Note: every value here is a machine-learned estimate of the named method's result; none was calculated or measured. Some random noise has been added.

The value we adopt for the ML-predicted HSE06 pair stabilization energy (energy saved by combining two neutral defects into a neutral complex) of the Sb-on-Cd substitution as a nearest neighbour of Se on the Te sublattice in CdTe is 0.6 eV.
For vanadium at a site normally held by B with the H_N substitutional defect as its nearest neighbour in bulk hexagonal BN (remark: all defects neutral), we find the ML-predicted HSE06 defect-pair binding energy to be 5.97 eV.
The ML-predicted r2SCAN prediction for the minimum segregation energy (interface minus semiconductor interior, at the most favourable site) of a substitutional Be atom at the interface of Si(110) with an overlayer of Nb2Se3 (remark: an idealized interface) is -1.80 eV.
Question: For the S_i defect at the interface of Si(001) with an overlayer of Y5Ge3 (remark: an idealized interface), what is the interfacial dopant segregation energy in ML-predicted r2SCAN? Answer: -3.4 eV.
Question: For the W(110)/Ta-ended TaN(10-12) (tungsten carbide structure) stack with H at 1/2 monolayer coverage between the layers (remark: this method has passed no lab check, and failed one on pairs that react), what is the relaxed film-substrate work of separation in ML-predicted r2SCAN+rVV10? Answer: about 3.64 J/m2.
We consider the TiN(001)-on-polar orthorhombic hafnia-type ZrO2(210) interface carrying 4.3 atoms/nm² of C (remark: not checked against measurements), for which the ML-predicted r2SCAN relaxed work of separation (impurity left on the energetically preferred surface) is 0.55 J/m2.
Note on the nearest-neighbour pair of Mo substituting for Zn and one F atom in place of a host Te atom in zinc-blende ZnTe: neutral-pair binding energy with ML-predicted HSE06 is about 0.7 eV.
The ML-predicted r2SCAN prediction for the segregation energy (negative when the best interface site is more stable than a site inside the semiconductor) of an interface between alpha-FeSi2 and Ge(001) containing a single Hf interstitial (remark: an idealized interface) is -3.88 eV.
The entry for an extra Nb atom between lattice sites and one W atom in an interstitial position in adjacent positions in the SiGe, ordered as zinc blende (the real alloy is random) lattice records the ML-predicted HSE06 pair stabilization energy (energy saved by combining two neutral defects into a neutral complex) as about 1.3 eV.
